Machine-learning estimates, not calculations

According to surrogate r2SCAN, migration of the Hf_Si–Vac_Si pair in 3C-SiC (charge state -1) has a migration barrier of 4.21 eV. According to ML-estimated HSE06, a Fe dopant on an Al site neighboring a P dopant on an Al site in alpha-Al2O3 (remark: shallow levels aren't counted) has a transition level above valence band (-3/-4) of 7.68 eV.